# Machine-learning estimates (not first-principles results)

Task: estimate the ML-r²SCAN result for OPdAu$_2$ in P4/mmm.
Answer: energy of cohesion 3.56 eV/atom

Task: estimate the ML-r²SCAN result for Ta$_{16}$KC$_8$P$_4$Se$_8$ in P3m1.
Answer: volume 18.2 Å³/atom

Task: estimate the ML-r²SCAN+rVV10 shifted to the HSE06 gap result for Te18H16Se4S2 in P-1.
Answer: birefringence at a wavelength of 589 nm 1.30

Q: What does ML-r²SCAN+rVV10 shifted to the HSE06 gap give for Mo$_{12}$VZr$_4$SbO$_{48}$ in P3?
A: The α at 589 nm (direct transitions only) is 0.0 per μm.